Estimated by a model fitted to DFT

## face-centered cubic Au (100)/cubic BeSe (100) interface
surrogate r2SCAN+rVV10 results
remark: this method failed a lab check: work of separation
ideal work of separation (W<sub>sep</sub>): 1.1 J m⁻²

## NaCl-type InTe (111)/face-centered cubic Pt (111) interface
surrogate r2SCAN+rVV10 results
ideal work of separation (W<sub>sep</sub>): 2.6 J m⁻²

## cubic NaF (100)/half-Heusler YPtSb (100) interface
surrogate r2SCAN+rVV10 results
ideal work of separation (W<sub>sep</sub>): 0.5 J m⁻²

## CsCl-type HoRh (110)/cubic NaF (100) interface
surrogate r2SCAN+rVV10 results
remark: this method failed a lab check: work of separation
ideal work of separation (W<sub>sep</sub>): 0.7 J m⁻²

## monoclinic MoO<sub>2</sub> (010)/cubic KMgF<sub>3</sub> (100) interface
surrogate r2SCAN+rVV10 results
remark: this method failed a lab check: work of separation
ideal work of separation (W<sub>sep</sub>): 0.4 J m⁻²

## Pnma MoGe2(100) on Pm-3m NdCd(100)
surrogate r2SCAN+rVV10 results
ideal work of separation (W<sub>sep</sub>): 3 J m⁻²

## cubic RbCl (110)/cubic Si (110) interface
surrogate r2SCAN+rVV10 results
ideal work of separation (W<sub>sep</sub>): 0.3 J m⁻²

## Sr(111) on Y2Si2O7(110) (thortveitite structure)
surrogate r2SCAN+rVV10 results
remark: this method failed a lab check: a work of adhesion's change between two substrates
separation work: 0.8 J m⁻²